Calculated results with some random noise added

crystal, symmetry, case, method, remark, thermodynamic +2/+1 level above the valence band [eV]
o-HfO2, Pca21, Zr-on-Hf substitution next to Al occupying one Hf site, approximate HSE06, the host may rearrange around Al_Hf–Zr_Hf(+2), 0.07